Machine-learning estimates for known or invented materials

formula, space group, functional, hole effective mass mp* [m₀]
BaMgSbH, P3m1, ML-r2SCAN+rVV10, 0.69
MoAlZnO₄, "R3m, rhombohedral", ML-DFT (r2SCAN), 5.8